Formula & Symmetry & System & Method & Remark & Result \\
\hline
NaSr$_2$YF$_8$ & I$\bar{4}$m2 & - & ML-r²SCAN & - & estimated band gap 7.71 eV \\
(013) Ni$_5$SF$_8$ surface & Immm & - & an ML model of the study of adsorption in HSE06+D4 (starting from r2SCAN's structures) & - & adsorption energy of CO by HSE06+D4 -0.93 eV \\
Ni2In on GaSb(001) & - & - & ML-r2SCAN with HSE06 band edges & this method failed a lab check & electron barrier 0.36 eV \\
PbO2 & P42/mnm & interstitial O & ML-r2SCAN with HSE06 band edges & further charges may be stable & transition level above valence band (+1/0) 0.60 eV \\
amorphous Sb67Al33 oxide & - & - & an ML model of a learned potential & - & density 4.13 g/cm³ \\
Be$_4$B contact to 4H-SiC (0001) & - & - & ML-r²SCAN & - & interface energy 1.89 J/m² \\
GaAs/In0.25Al0.6875Ga0.0625P on In0.625Ga0.375P(001) & - & - & ML-HSE06 + spin-orbit coupling & this method failed a lab check & hole barrier from the first layer into the second 0.75 eV \\
melt-quenched amorphous SnO$_2$-MgO (molar ratio 56:44) & - & - & ML-r²SCAN & a learned potential made the glass & static dielectric constant 13.2 \\
DyCoB & P4/nmm & vacancy-mediated Dy self-diffusion, path: the easiest & ML-r2SCAN on a learned potential's paths & - & migration barrier 1.84 eV \\
VNiPdRu & I$\bar{4}$m2 & - & ML-r²SCAN & - & plasma frequency 4.34 eV \\
Mg$_3$IrPd$_2$ & Cmmm & - & ML-r²SCAN & - & formation energy -0.59 eV/atom \\
In$_5$Te$_{10}$MoAu & I2$_1$3 & temperature: 300 & ML-r2SCAN+rVV10 & - & mean lattice thermal conductivity with one isotope of each element at 300 K by the Boltzmann equation in r2SCAN 0.45 W/(m K) \\
P8Se3S9 & P-1 & (01-1) surface, from the bulk band edges & ML-r2SCAN+rVV10 & - & ionization potential 6.04 eV \\
HgC$_{12}$N$_6$H$_8$Br$_2$ & P$\bar{1}$ & - & ML-r2SCAN+rVV10 & - & bulk modulus 14.3 GPa \\
Rb$_3$GePSe$_7$ & P$\bar{1}$ & point defect F$_{\mathrm{Se}}$ & ML-r2SCAN+rVV10 with HSE06 band edges & further charges may be stable & transition level above valence band (0/-1) 1.35 eV \\
La$_2$Sc$_3$Al$_4$Ag$_{24}$Ru & P$\bar{4}$m2 & - & ML-r²SCAN & - & estimated band gap 0.00 eV \\
Cd$_6$Si$_3$N$_8$ & R$\bar{3}$c & - & ML-r²SCAN & - & static dielectric constant 15.5 \\
TiAlBi$_2$O$_3$F$_3$ & P2$_1$ & - & ML-r2SCAN+U & - & bulk modulus 70 GPa \\
melt-quenched amorphous ZnO-WO$_3$-GeO$_2$ (molar ratio 71:16:13) & - & - & ML-r2SCAN with HSE06's shift & a learned potential made the glass; this method failed a lab check & estimated Tauc gap 3.61 eV \\
PtO2 & P42/nmc & Fe on Pt's site, in the growth that favours it most & ML-r2SCAN with HSE06 band edges & further charges may be stable & formation energy with Fermi level in mid gap 0.82 eV \\
MgF2 & P42/mnm & (211) surface, from the bulk band edges & ML-r2SCAN+U & - & ionization potential 10.04 eV \\
(10$\bar{1}$) Ba$_8$AuO$_2$ surface & C2/m & - & ML-RPBE & - & adsorption energy of N by RPBE -0.80 eV \\
melt-quenched amorphous Se$_{30}$S$_{30}$Te$_{21}$Ge$_{19}$ & - & - & ML-r2SCAN with HSE06's shift & a learned potential made the glass; this method failed a lab check & estimated Tauc gap 1.30 eV \\
melt-quenched amorphous Te$_{81}$Ge$_7$Si$_7$As$_5$ & - & - & an ML model of a learned potential & - & density 5.30 g/cm³ \\